| Crystal | Symmetry | Method | VB1–VB2 splitting [eV] |
|---|---|---|---|
| Bi2ZnO5 | Pbca | ML-DFT-r2SCAN | 0.000 |
| K3Rb3BaCl8 | Fm-3m | ML-r²SCAN+rVV10 | 0.000 |
| Fr2KTlCl6 | Fm-3m | ML-r²SCAN+rVV10 | 0.000 |
| YAgW2O8 | P-1 | ML-DFT-r2SCAN | 0.616 |
| LaTiNbO6 | C2 | ML-DFT-r2SCAN | 0.047 |
| InSb2S4F | C2/m | ML-r²SCAN+rVV10 | 0.111 |
| MgLaReN4 | P21/m | ML-DFT-r2SCAN | 0.049 |
| Mn2Sn3Te3 | R-3 | ML-DFT-r2SCAN | 0.073 |
| Ti3Nb2Al4O17 | Pc | ML-DFT-r2SCAN | 0.024 |
| Ca2GaTaO6 | P4mm | ML-DFT-r2SCAN | 0.042 |
| Cd3BiTe3F3 | R-3 | ML-r²SCAN+rVV10 | 0.280 |
| RbKZnO2 | I-4m2 | ML-DFT-r2SCAN | 0.009 |
| sodalite-type Li4Be3(PO4)3Br | - | ML-DFT-r2SCAN | 0.000 |
| AlVO4 | I-4 | ML-DFT-r2SCAN | 0.006 |
| ZnInMo2O8 | C2/c | ML-DFT-r2SCAN | 0.170 |
| CsInGe | Pnma | ML-DFT-r2SCAN | 0.019 |
| C6H14N4La2 | C2/c | ML-r²SCAN+rVV10 | 0.033 |
| Rb3LaBi2 | Ibam | ML-r²SCAN+rVV10 | 0.264 |
| RhPTe | P213 | ML-DFT-r2SCAN | 0.323 |
| RbS2IO8 | C2/m | ML-DFT-r2SCAN | 0.515 |
| C15H13Cl3Zn2 | P-1 | ML-r²SCAN+rVV10 | 0.015 |
| SrMgPH | Cm | ML-DFT-r2SCAN | 0.290 |
| MgBe2H6S6 | Fmmm | ML-DFT-r2SCAN | 0.023 |
| Na2SrCd2S4 | C2/m | ML-r²SCAN+rVV10 | 0.168 |